Machine-learning estimates, not calculations

R-3m Bi2Te3(0001) on Pbcn Rh2O3(100); ML-estimated r²SCAN+rVV10; work of separation 0.97 J/m²
Li (110) in contact with Re-ended ReB2 (0001); ML-estimated r²SCAN+rVV10 (remark: this method has passed no lab check, and failed one on pairs that react); work of separation 2.29 J/m²
Ag (001) in contact with Ta-ended Ta2N (0001); ML-estimated r²SCAN+rVV10 (remark: this method has passed no lab check, and failed one on pairs that react); work of separation 3.32 J/m²
Ru2Si (100)/Cu2HgSiS4 (010) stack; ML-estimated r²SCAN+rVV10 (remark: this method failed a lab check: work of separation); work of separation 2.04 J/m²
P213 RhSi(110) on P42/nmc Nb4O5(100); ML-estimated r²SCAN+rVV10; work of separation 3.77 J/m²
Ni (111) in contact with Mo-ended Mo3Si (110); ML-estimated r²SCAN+rVV10 (remark: this method has passed no lab check, and failed one on pairs that react); work of separation 4.48 J/m²
IrGe (011)/ZrSi2 (010) stack; ML-estimated r²SCAN+rVV10; work of separation 3.43 J/m²
CuZn (110) in contact with HfC (001); ML-estimated r²SCAN+rVV10 (remark: this method has passed no lab check, and failed one on pairs that react); work of separation 2.23 J/m²